{"compound": "Mg4MnTe4Se", "space_group": "I-4", "method": "ML-r2SCAN+rVV10", "remark": "without LO-TO splitting", "highest optical phonon frequency at Γ [cm⁻¹]": 276}
{"compound": "amorphous Ga23As12S65", "method": "ML-r2SCAN with HSE06's shift", "remark": "a learned potential made the glass; this method failed a lab check", "predicted Tauc gap energy E_T [eV]": 2.2}
{"compound": "K2Bi2(TeO3)3F2", "space_group": "Cm", "system": "fluorine vacancy hopping, ion charge: -1, path: the easiest", "method": "ML-r2SCAN on a learned potential's paths", "migration barrier [eV]": 0.5}
{"compound": "Mg(0001)/TiO2(100) (rutile structure) interface", "method": "ML-r2SCAN+rVV10 with HSE06 band edges", "electron injection barrier [eV]": 0.3}
{"compound": "Ca6Bi2Se3", "space_group": "C2/m", "system": "(1 0 -1) surface", "method": "ML-r2SCAN+rVV10", "E_vac − E_VBM [eV]": 3.6}
{"compound": "Mg16TeS15", "space_group": "P21/c", "method": "ML-r2SCAN", "conduction-band effective mass [m_e]": 0.3}
{"compound": "SnS monolayer/TaS2", "method": "ML-r2SCAN+rVV10", "W_ad (unrelaxed) [J m-2]": 0.4}
{"compound": "CuInGe2P4", "space_group": "I-4", "method": "ML-r2SCAN+rVV10", "conduction-band effective mass [m_e]": 0.22}
{"compound": "amorphous In25Se55S20", "method": "ML-r2SCAN+rVV10", "remark": "a learned potential made the glass", "mass per unit volume [g/cm³]": 4.7}
{"compound": "AlP(110) deposited on hexagonal Si3N4(11-20)", "method": "ML-r2SCAN+rVV10 with HSE06 band edges", "ΔE_v (AlP relative to Si3N4) [eV]": 1.1}
{"compound": "CaV4O11", "space_group": "R3", "system": "(21-31) surface", "method": "ML-r2SCAN", "E_vac − E_VBM [eV]": 8.0}
{"compound": "Mg(0001)/YAlO3(100) (orthorhombic perovskite structure) interface", "method": "ML-r2SCAN+rVV10", "remark": "this method failed a lab check", "W_sep [J m-2]": 1.0}
{"compound": "Y4Hf2Sc4Al5Pd5", "space_group": "C2/m", "method": "ML-r2SCAN", "B_0 [GPa]": 91}
{"compound": "BaHf on amorphous HfO2 with 2 O/nm² between them", "method": "ML-r2SCAN", "remark": "a learned potential made the glass", "W_sep (unrelaxed) [J m-2]": 2.7}
{"compound": "Fr2NaGdF6", "space_group": "Fm-3m", "method": "ML-r2SCAN", "formation enthalpy [eV per atom]": -3.5}
{"compound": "a-SnO2-HfO2-In2O3-Ga2O3 (molar ratio 50:33.7:9.9:6.4)", "method": "ML-r2SCAN+rVV10", "remark": "a learned potential made the glass", "ΔE_f [eV per atom]": -2.4}